Estimates from a network trained on simulations for possibly hypothetical materials:

With ML-r2SCAN+rVV10 with HSE06 band edges, we obtain for a Tl(0001)/β-YF3-structured YF3(001) stack a barrier height Φ_Bn of 3.84 eV.